Machine-learning estimates, not calculations

wurtzite aluminum nitride (P6_3mc), Ge dopant on an Al site complexed with an O interstitial (Ge_Al–O_i) by ML-predicted HSE06 (remark: shallow levels aren't counted) → (1+/1−) defect level above the top of the valence band 2.54 eV
hexagonal lanthana, Cu dopant on a La site complexed with a Si dopant on a La site (Cu_La–Si_La) by ML-estimated HSE06 (remark: shallow levels aren't counted) → (1+/0) defect level above the top of the valence band 1.48 eV
tetragonal SrTiO3 (I4/mcm), Ga on Ti's site next to N on O's site by ML-predicted HSE06 (remark: shallow levels aren't counted) → (1+/2−) defect level above the top of the valence band 1.74 eV
corundum (aluminum oxide), As dopant on an Al site complexed with a Ga dopant on an Al site (As_Al–Ga_Al) by ML-predicted HSE06 (remark: shallow levels aren't counted) → (0/2−) defect level above the top of the valence band 5.99 eV
HfO2 (Pca21), Lu on Hf's site next to Si on Hf's site by ML-predicted HSE06 (remark: shallow levels aren't counted) → (1+/0) defect level above the top of the valence band 0.62 eV
rock-salt magnesia, As dopant on a Mg site complexed with a Cl dopant on an O site (As_Mg–Cl_O) by surrogate HSE06 (remark: shallow levels aren't counted) → (4+/3+) defect level above the top of the valence band 1.63 eV
4H-silicon carbide (P6_3mc), Be dopant on a C site complexed with an I dopant on a C site (Be_C–I_C) by surrogate HSE06 (remark: shallow levels aren't counted) → (3+/2+) defect level above the top of the valence band 0.13 eV
wurtzite zinc(II) oxide, In dopant on a Zn site complexed with a Re dopant on a Zn site (In_Zn–Re_Zn) by estimated HSE06 (remark: shallow levels aren't counted) → (4+/3+) defect level above the top of the valence band 0.7 eV
α-quartz silicon dioxide, K dopant on a Si site complexed with a H interstitial (K_Si–H_i) by ML-predicted HSE06 (remark: shallow levels aren't counted) → (0/1−) defect level above the top of the valence band 2.36 eV
cubic gallium(III) phosphide, F dopant on a P site complexed with a Na interstitial (F_P–Na_i) by ML-estimated HSE06 (remark: shallow levels aren't counted) → (1+/1−) defect level above the top of the valence band 1.48 eV
cubic Y2O3 (Ia-3), Mn on Y's site next to Si on O's site by ML-estimated HSE06 (remark: shallow levels aren't counted) → (1−/2−) defect level above the top of the valence band 3.97 eV
bixbyite indium(III) oxide, Ca dopant on an In site complexed with a N dopant on an O site (Ca_In–N_O) by ML-HSE06 (remark: shallow levels aren't counted) → (1+/1−) defect level above the top of the valence band 2.24 eV
Si2N2O (Cmc21), Ag on Si's site next to Al on Si's site by ML-estimated HSE06 (remark: shallow levels aren't counted) → (2−/3−) defect level above the top of the valence band 3.26 eV
ordered Hf0.5Zr0.5O2 (Pc), S dopant on an O site complexed with an Y dopant on a Zr site (S_O–Y_Zr), ordered alloy by surrogate HSE06 (remark: shallow levels aren't counted) → (5+/3+) defect level above the top of the valence band 1.23 eV
IGZO (P2/m), Te dopant on an O site complexed with a F interstitial (Te_O–F_i), ordered alloy by estimated HSE06 (remark: shallow levels aren't counted) → (4+/3+) defect level above the top of the valence band 0.07 eV
2H-molybdenum disulphide, Lu dopant on a Mo site complexed with a Si dopant on a S site (Lu_Mo–Si_S) by ML-HSE06 (remark: shallow levels aren't counted) → (1−/2−) defect level above the top of the valence band 1.26 eV
2H-tungsten disulphide, Fe interstitial complexed with a Ni interstitial (Fe_i–Ni_i) by ML-estimated HSE06 (remark: shallow levels aren't counted) → (2+/1+) defect level above the top of the valence band 0.37 eV
cuprite (copper(I) oxide), Be interstitial complexed with a Co interstitial (Be_i–Co_i) by estimated HSE06 (remark: shallow levels aren't counted) → (1+/0) defect level above the top of the valence band 1.57 eV
beta-gallium(III) oxide (C2/m), O monovacancy complexed with a Na interstitial (V_O–Na_i) by estimated HSE06 (remark: shallow levels aren't counted) → (3+/1+) defect level above the top of the valence band 2.4 eV
wurtzite gallium(III) nitride (P6_3mc), As dopant on a N site complexed with a La dopant on a Ga site (As_N–La_Ga) by estimated HSE06 (remark: shallow levels aren't counted) → (3+/2+) defect level above the top of the valence band 0.08 eV
2H-WSe2 (P63/mmc), Hf on W's site next to interstitial F by estimated HSE06 (remark: shallow levels aren't counted) → (0/1−) defect level above the top of the valence band 0.07 eV
CaF2 (Fm-3m), vacancy of F next to interstitial Li by ML-predicted HSE06 (remark: shallow levels aren't counted) → (2+/1+) defect level above the top of the valence band 6.6 eV
hafnon (hafnium orthosilicate), Sb dopant on a Hf site complexed with a K interstitial (Sb_Hf–K_i) by ML-HSE06 (remark: shallow levels aren't counted) → (1−/2−) defect level above the top of the valence band 6.32 eV
zircon-type ZrSiO4, Ti dopant on a Zr site complexed with a Li interstitial (Ti_Zr–Li_i) by ML-estimated HSE06 (remark: shallow levels aren't counted) → (1+/0) defect level above the top of the valence band 3.31 eV